Cu2Cr3HfIn8 (Pmna), neutral Cr vacancy, Cr-rich | ML-r2SCAN | E_form 0.27 eV
Pd15PtSn4 intermetallic (P4/mmm) | ML-r2SCAN | bulk elastic modulus 173 GPa
CuAl/Si(110) Schottky contact, with segregated Pt | ML-r2SCAN with HSE06 band edges (remark: this method failed a lab check) | Schottky barrier Φ_n 0.64 eV
Pd(001) in contact with TiC(110) | ML-r2SCAN+rVV10 (remark: this method failed a lab check) | W_sep 4.54 J m-2
MgCu6Ge2 (P4/mmm) | ML-PBEsol | bulk elastic modulus 117 GPa
Ti4P3/AlN(000-1) Schottky contact | ML-r2SCAN with HSE06 band edges (remark: this method failed a lab check) | Schottky barrier Φ_n 2.38 eV
thulium(III) sulfide (P2_1/m), (10-1)-oriented surface, from the bulk band edges | ML-r2SCAN+rVV10 (remark: 4f levels left out) | valence band maximum below the vacuum level 5.80 eV
2L-AcCuP2S6 | ML-r2SCAN+rVV10 (remark: this method failed a lab check) | work of separation W_sep 0.257 J m-2
calcium nitride (R32) | ML-r2SCAN | predicted VBM–CBM gap 1.10 eV
HfPbO4 (P-1), (001) surface | ML-r2SCAN | valence band maximum below the vacuum level 7.05 eV
InP/AlxGa1−xSb (x = 0.3125), coherently strained to (001)-oriented InP | ML-HSE06 + spin-orbit coupling (remark: this method failed a lab check) | ΔE_c (second layer relative to the first layer) 0.61 eV
crystalline TiHfC2 in contact with ZrO2 | ML-r2SCAN (remark: a learned potential made the glass; this method failed a lab check) | WF_eff 4.59 eV
orthorhombic CoB(210) on cubic GaAs(110) | ML-r2SCAN+rVV10 with HSE06 band edges (remark: this method failed a lab check) | Schottky barrier Φ_n 0.50 eV
CaCs2MgO8P2 (Cmmm), (151)-oriented surface | ML-r2SCAN | E_surf 0.47 J m-2
crystalline HfW in contact with ZrO2 | ML-r2SCAN (remark: a learned potential made the glass) | work of separation W_sep without relaxation 4.34 J m-2
gadolinium zirconium iridium telluride Gd3Zr3IrTe2 (P-62m) | ML-r2SCAN | Drude plasma frequency 2.61 eV
amorphous SiO2/HfO2 with a mixed-oxide dipole layer (75% Dy, 25% In) | ML-r2SCAN (remark: a learned potential made the glass; this method failed a lab check; the HfO2 is largely crystalline) | threshold voltage shift -0.316 V
PbGeO3/LaAl0.25Ga0.75O3 on BiAl0.75Lu0.25O3(001) | an ML model of a dielectric-dependent hybrid + spin-orbit coupling (remark: this method failed a lab check) | ΔE_v (first layer relative to the second layer) 0.84 eV
Ho2Lu4S2Se3Te (R-3m) | ML-r2SCAN | elastic shear modulus 43.4 GPa
MoN/GaAs(001) Schottky contact | ML-r2SCAN | interface energy -2.16 J m-2
CaBi2Ta2O9 (I4/mmm), Bi and Ca on each other's sites, charge: 0 | ML-r2SCAN | swap energy ΔE_swap for two nearby atoms 0.31 eV
CuInO2 (P63/mmc), F on O's site | ML-HSE06 (remark: further charges may be stable) | E(0/+1) - E_VBM 1.58 eV
BiCu2SiU (Cmcm), (112)-oriented surface | ML-RPBE | DFT (RPBE) adsorption energy for O* -1.62 eV
scandium gallium germanide Sc3Ga2Ge3 (P6_3/mcm), (10-12)-oriented surface | ML-r2SCAN | E_surf 1.03 J m-2